Q: What does ML-DD-RSH-CAM give for a V_N center in LaZn2NbN4 in Pmn21 (remark: further charges may be stable)?
A: The transition level above valence band (+1/0) is 2.73 eV.